Q: What does ML-r²SCAN give for V₃Ag₂ (I4/mmm)?
A: The absorption cross section per unit volume of a small sphere in water from 400 to 700 nm is 11.3 μm²/μm³.

Q: What does ML-r²SCAN give for Hf₃Al₂Ni₅ (R3̄m)?
A: The cohesive energy of the solid is 5.50 eV/atom.

Task: estimate the ML-r2SCAN with spin–orbit coupling result for Li₂AlH₅ (P4/mmm).
Answer: conduction-band spin-splitting coefficient α 0.0000 eV Å

Q: What does ML-r2SCAN+U give for V₅SiO₁₂ (P2/m)?
A: The magnetic energy difference ΔE = E_other − EFM (lowest-energy other order) is -1 meV per magnetic atom.

Task: estimate the ML-r2SCAN+rVV10 result for As3Ge2S (P-3m1).
Answer: imaginary dielectric function ε2 (interband only) at 5 eV 11.6

Q: What does ML-r2SCAN and HSE06 give for La₃ScTlIn₃FeS₁₃ (Amm2)?
A: The infrared intensity sum is 9023 km/mol.

Q: What does ML-r²SCAN give for ZnGa2FeNiSn2Pd (P3m1)?
A: The mean atomic volume is 17.1 Å³ per atom.

Task: estimate the ML-r²SCAN result for Ca6Fe2Cu3Ag (P-421m).
Answer: Ranganathan–Ostoja-Starzewski anisotropy index 0.34

Task: estimate the ML-r²SCAN result for Sc2IrIn8 (P4/mmm).
Answer: spectral reflectance R(λ) at 650 nm 62.6 %

Task: estimate the ML-r²SCAN result for ZnB4Pd2Au2 (C2/m).
Answer: Debye temperature 310 K

Task: estimate the ML-r²SCAN result for YLuSiSnF4 (Cm).
Answer: conduction-band Fröhlich electron–phonon coupling constant 1.52

Q: What does ML-r²SCAN give for La₂SnAl (R3m)?
A: The Re(ε) at 633 nm is 4.6.